Rough figures, taken from calculations and perturbed at random

| Crystal | Space group | Case | Theory | Remark | Result |
|---|---|---|---|---|---|
| monoclinic HfO2 | P21/c | Si on Hf's site next to interstitial Cu | approximate HSE06 hybrid DFT | - | binding energy (positive if they attract) (Si_Hf(0) + Cu_i(+1) → Si_Hf–Cu_i(+1)) 1.14 eV |
| alpha-alumina | - | F_O–Hf_Al center | approximate HSE06 hybrid DFT | some electrons of F_O–Hf_Al(-3) may be the host's own; some electrons of F_O–Hf_Al(-4) may be the host's own | transition level below conduction band (-3/-4) 0.15 eV |